Learned estimates of DFT results for known or invented materials (not calculations).

cubic Rb3Li3B6H8O16 (Pa-3, no. 205) by ML-r2SCAN → effective mass (holes) 25.0 m0